Q: What does ML-DD-RSH-CAM give for Si replacing Ga (Si_Ga) in Ba₂Ga₆O₁₁ (Pnnm) (remark: further charges may be stable)?
A: The transition level above valence band (+1/0) is 6.27 eV.

Q: What does ML-r²SCAN give for crystalline CrWN₂ on top of amorphous ZrO₂, with 4.5 O/nm² at the interface (remark: a learned potential made the glass; this method failed a lab check)?
A: The effective work function is 4.73 eV.

Q: What does ML-r²SCAN give for TiNiGa on GaN(000-1)?
A: The interface energy is 0.70 J/m².

Q: What does an ML model of a dielectric-dependent hybrid + spin-orbit coupling give for NaNbO3/CaZr0.5Ge0.5O3 on AgNbO3(001) (remark: this method failed a lab check)?
A: The electron barrier from the first layer into the second is 2.72 eV.